Machine-learning estimates, not calculations

Calculations on the Ni(001)–Mg-terminated MgB2(0001) (aluminium diboride structure) interface with ML-estimated r2SCAN+rVV10 (remark: this method has passed no lab check, and failed one on pairs that react) yield an ideal work of separation of 3.5 J/m².
With ML-estimated r2SCAN+rVV10, we obtain for PtGe(011)/Nb5N6(10-10) an ideal work of separation of 2.6 J/m².
With ML-estimated r2SCAN+rVV10, we obtain for ScSi(010)/NbSe3(10-1) an ideal work of separation of 1.3 J/m².
With ML-estimated r2SCAN+rVV10, we obtain for the Pt(001)–La2SiO5(−101) (X1 oxyorthosilicate structure) interface (remark: this method failed a lab check: a work of adhesion's change between two substrates) an ideal work of separation of 1.2 J/m².
Calculations on Zr5Te4(110)/InF3(10-14) with ML-estimated r2SCAN+rVV10 (remark: this method failed a lab check: work of separation) yield an ideal work of separation of 1.3 J/m².
With ML-estimated r2SCAN+rVV10, we obtain for Cu15Si4(100)/Ca3BiN(100) (remark: this method failed a lab check: work of separation) an ideal work of separation of 1.7 J/m².
With ML-estimated r2SCAN+rVV10, we obtain for Pnma PdSi(111) on Fm-3m TiC(100) an ideal work of separation of 2.6 J/m².
With ML-estimated r2SCAN+rVV10, we obtain for LaCuO3(10-14)/rhombohedral BaTiO3(11-20) (remark: this method failed a lab check: work of separation) an ideal work of separation of 2.8 J/m².